ML estimates for possibly hypothetical materials (not first-principles results):

crystal, method, result
"GaAs₁₋ₓSbₓ (x = 0.75)/HgₓCd₁₋ₓSe (x = 0.1875) heterojunction, coherently strained to (110)-oriented GaSb", ML-HSE06+SOC, predicted band gap of Hg₀.₁₈₇₅Cd₀.₈₁₂₅Se 1.0 eV
"InₓAl₁₋ₓSb (x = 0.3125)/Al₀.₇₅Ga₀.₂₅As₀.₀₆₂₅Sb₀.₉₃₇₅ heterojunction, coherently strained to (001)-oriented InAs", ML-HSE06+SOC, predicted band gap of Al₀.₇₅Ga₀.₂₅As₀.₀₆₂₅Sb₀.₉₃₇₅ 1.4 eV
"Si₁₋ₓGeₓ (x = 0.46875)/Al₀.₅Ga₀.₅As₀.₇₅Sb₀.₂₅ heterojunction, coherently strained to (110)-oriented Ge", ML-HSE06+SOC, predicted band gap of Al₀.₅Ga₀.₅As₀.₇₅Sb₀.₂₅ 1.3 eV
Cd0.0625Mg0.9375Te/ZnTe on CdTe(001), ML-HSE06+SOC, predicted band gap of ZnTe 1.2 eV
"InₓGa₁₋ₓAs (x = 0.875)/HgₓCd₁₋ₓS (x = 0.0625) heterojunction, coherently strained to (001)-oriented GaAs", ML-HSE06+SOC, predicted band gap of Hg₀.₀₆₂₅Cd₀.₉₃₇₅S 1.9 eV
In0.875Al0.125As/GaSb on In0.3125Ga0.6875As(001), ML-HSE06+SOC, predicted band gap of GaSb 0.62 eV
"Si₁₋ₓGeₓ (x = 0.25)/Si₁₋ₓGeₓ (x = 0.9375) heterojunction, coherently strained to (001)-oriented Ge", ML-HSE06+SOC, predicted band gap of Si₀.₀₆₂₅Ge₀.₉₃₇₅ 0.8 eV
"InₓGa₁₋ₓP (x = 0.8125)/InP heterojunction, coherently strained to (001)-oriented GaAs", ML-HSE06+SOC, predicted band gap of InP 1.4 eV
"In₀.₄₃₇₅Ga₀.₅₆₂₅As₀.₄₃₇₅Sb₀.₅₆₂₅/In₀.₆₂₅Al₀.₃₇₅As₀.₅₆₂₅Sb₀.₄₃₇₅ heterojunction, coherently strained to (001)-oriented InP", ML-HSE06+SOC, predicted band gap of In₀.₆₂₅Al₀.₃₇₅As₀.₅₆₂₅Sb₀.₄₃₇₅ 0.8 eV
In0.5625Ga0.4375P/In0.25Ga0.75As on InP(001), ML-HSE06+SOC, predicted band gap of In₀.₂₅Ga₀.₇₅As 0.61 eV
"InₓGa₁₋ₓAs (x = 0.0625)/In₀.₁₂₅Al₀.₃₇₅Ga₀.₅As₀.₈₁₂₅P₀.₁₈₇₅ heterojunction, coherently strained to (001)-oriented GaAs", ML-HSE06+SOC, predicted band gap of In₀.₁₂₅Al₀.₃₇₅Ga₀.₅As₀.₈₁₂₅P₀.₁₈₇₅ 1.9 eV
"AlₓGa₁₋ₓN (x = 0.0625)/Mg₀.₂₅Cd₀.₀₆₂₅Zn₀.₆₈₇₅O heterojunction, coherently strained to (101̄0)-oriented GaN", ML-HSE06+SOC, predicted band gap of Mg₀.₂₅Cd₀.₀₆₂₅Zn₀.₆₈₇₅O 3.0 eV